## Ca4Ni3O8(O2)2 in P-1
ML-r2SCAN+U results
density-of-states mass m_d* for holes: 6 m₀

## BiHf7Zr8O32 in P212121
ML-r²SCAN results
density-of-states mass m_d* for holes: 5 m₀

## Ba2CdBiP in P21/m
ML-r2SCAN+rVV10 results
density-of-states mass m_d* for holes: 0.35 m₀

## RbLaZnSe3 in Cmcm
ML-r2SCAN+rVV10 results
density-of-states mass m_d* for holes: 2.6 m₀

## CrBMoF₁₁ in Imm2
ML-r2SCAN+U results
density-of-states mass m_d* for holes: 14 m₀

## Ba₂(SbF₆)(HF₂)F₂ in C2/c
ML-r2SCAN+rVV10 results
density-of-states mass m_d* for holes: 17 m₀

## Cs₂₁Rb₃Sb₈Se₃₂ in I4̄3m
ML-r2SCAN+rVV10 results
density-of-states mass m_d* for holes: 11 m₀

## Cs₂HgBr₃I in Immm
ML-r2SCAN+rVV10 results
density-of-states mass m_d* for holes: 2.1 m₀